# Neural-network predictions for real and hypothetical materials

ML-r²SCAN run on tetragonal Lu3RbAs2Se2 in P-4m2 finished: Debye temperature of the mean phonon frequency = 238 K
ML-r2SCAN+rVV10 run on monoclinic TiH5C2PO3 in Cc finished: Debye temperature of the mean phonon frequency = 1871 K